Machine-learning estimates, not calculations

Calculations on tetragonal CuInS2(103) covered by cubic Pt(111) with ML-predicted r2SCAN+rVV10 (remark: this method failed a lab check: work of separation) yield a separation work of 2.35 J/m2.

With ML-predicted r2SCAN+rVV10, we obtain for tetragonal NbIr(100) covered by tetragonal Co2B(211) a separation work of 4.55 J/m2.

Calculations on tetragonal PbTiO3(100) covered by hexagonal MnSb(10-10) with ML-predicted r2SCAN+rVV10 (remark: this method failed a lab check: work of separation) yield a separation work of 0.54 J/m2.

With ML-predicted r2SCAN+rVV10, we obtain for orthorhombic BiInO3(010) covered by tetragonal AgLaOS(001) a separation work of 1 J/m2.

Calculations on orthorhombic NiB(010) covered by cubic Y2C3(100) with ML-predicted r2SCAN+rVV10 yield a separation work of 1.98 J/m2.

With ML-predicted r2SCAN+rVV10, we obtain for Fm-3m ScSb(100) on P-4m2 AlInAs2(001) [zincblende (100)] (remark: this method failed a lab check: work of separation) a separation work of 1.19 J/m2.

With ML-predicted r2SCAN+rVV10, we obtain for hexagonal MgB2(10-10) covered by cubic Ir(110) a separation work of 5.76 J/m2.

With ML-predicted r2SCAN+rVV10, we obtain for monoclinic V2O5(001) covered by trigonal HfS2(0001) a separation work of 0.23 J/m2.